Predictions of a model fitted to DFT for materials that may not exist.

triclinic Rb5Ag5Mo5Se8S12 (P-1) was studied in ML-r²SCAN+rVV10, where its θ_D equals 150 K.
trigonal BeZn4Si3Ge2Ir2Pt8 (P-3) was studied in ML-r²SCAN, where its imaginary dielectric function ε_2 (interband only) at 0.75 eV equals 31.1.